Fd-3m LaRh2(110) on F-43m BeTe(110)
functional: ML-r²SCAN+rVV10 with HSE06 band edges
remark: this method failed a lab check
barrier height ΦBn: 1.46 eV

InHf2CuAs4 (Cm), neutral missing As atom, As-rich growth conditions
functional: ML-r²SCAN+rVV10
ΔEf: 2.14 eV

PdRu3 (Pmmn), (100) surface
functional: ML-DFT (r2SCAN)
work function Φ: 5.01 eV

C9H12N4O2S (P-1)
functional: ML-hybrid DFT (HSE06)
predicted bandgap: 3.73 eV

RaScBO3F2 (P-62c)
functional: ML-DFT (r2SCAN)
G: 38.5 GPa

AlKPo2 (I4/mcm)
functional: ML-r²SCAN+rVV10
average electron effective mass: 0.30 mₑ

IrMoNiNa2F10 (P-31c)
functional: ML-hybrid DFT (HSE06)
clamped-ion dielectric permittivity ε(∞): 2.29

Al0.9375Ga0.0625As/Al0.375Ga0.625As0.1875Sb0.8125 on Al0.9375Ga0.0625Sb(001)
functional: ML-HSE06 + SOC
remark: this method failed a lab check
CBM of Al0.375Ga0.625As0.1875Sb0.8125 relative to Al0.9375Ga0.0625As: 0.33 eV